Calculated results with some random noise added

Within approximate HSE06, the Ga_Cd-V_Te pair in zinc-blende CdTe is found to have a charge-neutral pair binding energy of 0.57 eV.

Within approximate HSE06, C on Si's site next to C on Si's site in 4H-SiC is found to have a neutral binding energy of -0.16 eV.

Within approximate HSE06, Y at a site normally held by Hf adjacent to the N_O substitutional defect in hafnon, HfSiO4 (remark: N_O–Y_Hf(+4) may not be converged; the host may rearrange around N_O–Y_Hf(+4); N_O(+5) may not be converged; the host may rearrange around N_O(+5)) is found to have a binding energy evaluated at the valence band's top of 1.42 eV.

The Be_B-V_B complex in cubic BN was studied in approximate HSE06 (remark: Be_B–v_B(-4) may not be converged; Be_B–v_B can rearrange into a lower defect; v_B(-3) may not be converged), where its complex binding energy with E_F at the conduction band's bottom equals -2.03 eV.

The W_Hf substitutional defect next to one La atom in place of a host Hf atom in monoclinic HfO2 was studied in approximate HSE06, where its binding energy of the pair in charge state +1 equals 0.87 eV.

The Fe_Ga-Li_i pair in monoclinic Ga2O3 was studied in approximate HSE06, where its binding energy for E_F pinned at the conduction band's bottom equals 0.18 eV.

W on Hf's site next to Y on Hf's site in HfZrO4 in Pc (an ordered alloy) was studied in approximate HSE06, where its binding energy (attraction positive) for W_Hf(+1) + Y_Hf(-1) → W_Hf–Y_Hf(0) equals 0.15 eV.

Within approximate HSE06, a single Ca atom replacing Ga adjacent to the Ca-on-Ga substitution in alpha-GaN is found to have an energy gain upon Ca_Ga(-1) + Ca_Ga(0) → Ca_Ga–Ca_Ga(-1) of 0.52 eV.

Within approximate HSE06, Si on Al's site next to Y on Al's site in wurtzite AlN is found to have a binding energy associated with Si_Al(+1) + Y_Al(0) → Si_Al–Y_Al(+1) of 0.25 eV.

Within approximate HSE06, the first-neighbour pair formed by a single C atom replacing O and a single Hf atom replacing Zr in monoclinic ZrO2 in P21/c (remark: C_O–Hf_Zr(+6) may not be converged; C_O(+6) may not be converged) is found to have a binding energy (positive if they attract) (Fermi level at the host's own trapped hole's level) of 0.18 eV.

Na at a Zn site paired with substitutional Na on the Zn sublattice in wurtzite ZnO was studied in approximate HSE06 (remark: a level of Na_Zn may be missing), where its energy released by the reaction Na_Zn(-1) + Na_Zn(-1) → Na_Zn–Na_Zn(-2) equals -0.64 eV.

As on Si's site next to As on Si's site in quartz (SiO2) in P3221 was studied in approximate HSE06 (remark: the host may rearrange around As_Si–As_Si(0)), where its binding energy with pair and constituents neutral equals 2 eV.